Neural-network predictions (not calculations)

ML-r²SCAN+rVV10 run on 2L-PdS2 (remark: this method failed a lab check) finished: separation energy per unit area = 0.400 J/m^2
ML-DFT (r2SCAN) run on Mo3Cd/a-SiO2 (remark: a learned potential made the glass; this method failed a lab check) finished: Φ_m,eff = 3.89 eV
ML-DFT (r2SCAN) run on YB3O6 (P3_221, no. 154), evaluated at temperature T = 300 K finished: κ_lat without phonon-isotope scattering = 4.4 W/m·K
ML-DFT (r2SCAN) run on AlBeCuO3 (R3m, no. 160) finished: low-frequency dielectric constant = 8.8
ML-r²SCAN+rVV10 run on Cs3CuReTe4Au3 (I-4, no. 82) finished: predicted bandgap = 0.61 eV
ML-DFT (r2SCAN) run on ZnCdSe2 (I-42d, no. 122) finished: predicted bandgap = 1.37 eV
ML-DFT (r2SCAN) run on MoY2O6 (P2/c, no. 13), neutral O monovacancy (V(O)), in the oxygen-rich limit finished: E_form = 4.32 eV
ML-hybrid DFT (HSE06) run on amorphous Al65As28W7 oxide (remark: a learned potential made the glass) finished: predicted E_g (with band tails) = 4.69 eV